Surrogate-model predictions

crystal	space group	case	functional	result
rock-salt magnesium oxide	-	B_Mg-C_O pair	surrogate HSE06	E_b for B_Mg (q = +1) + C_O (q = +2) ⇌ (B_Mg-C_O) (q = +3) (energy released on pairing) 2.84 eV
monoclinic HfO2	P21/c	Sc on Hf's site next to interstitial N	estimated HSE06	E_b for Sc_Hf (q = -1) + N_i (q = +1) ⇌ (Sc_Hf-N_i) (q = 0) (energy released on pairing) 0.62 eV
ZnTe	F-43m	P on Te's site next to interstitial Be	ML-HSE06	E_b for Fermi level at the valence band maximum (energy released on pairing) 1.24 eV
silicon-I	-	Co_i-Fe_i pair	ML-HSE06	E_b for Co_i (q = 0) + Fe_i (q = 0) ⇌ (Co_i-Fe_i) (q = 0) (energy released on pairing) 0.34 eV